Sr3Hf2TiS9 (P-3m1) | ML-r2SCAN | predicted Eg^dir (with SOC): 0.77 eV
Mg6Zn (I4/mmm, No. 139) | ML-r2SCAN | interconnect figure of merit ρλ: 10.5 ×10⁻¹⁶ Ω m²
SrCu3Ir4O12 (Im-3, No. 204) | ML-r2SCAN | interconnect figure of merit ρλ: 32.5 ×10⁻¹⁶ Ω m²
Sc3Al4Ga (P4/mmm, No. 123) | ML-r2SCAN | largest intraband plasma frequency: 4.30 eV